These calculated values have been blurred a little, so none is exact

Compound & Space group & System & Theory & Remark & Result \\
\hline
hexagonal lanthanum sesquioxide & - & diffusion of interstitial manganese, q = +2, unpaired electrons: 5 & approximate r2SCAN meta-GGA & The lowest form's or the saddle's largest moves, in the smaller cell and then in HSE06, add up to over 0.8 Å, so HSE06's value is less sure & (0 0 1) in-plane migration barrier 0.16 eV \\
3C-carborundum & F4̄3m & vacant carbon site adjacent to hydrogen in an interstitial position & approximate HSE06 hybrid DFT & the atom fills the vacancy & trap depth Ec − Et (3+/+) 1.58 eV \\
sinoite (disilicon dinitride oxide) & - & fluorine substituting for oxygen adjacent to nitrogen on the oxygen site & approximate HSE06 hybrid DFT & the host may rearrange around F_O(0) & pairing energy (neutral defects, positive = bound) 3.62 eV \\
zinc-blende gallium(III) antimonide & - & diffusion of interstitial magnesium, q = +2 & approximate HSE06 hybrid DFT & - & migration barrier for 3D percolation 0.36 eV \\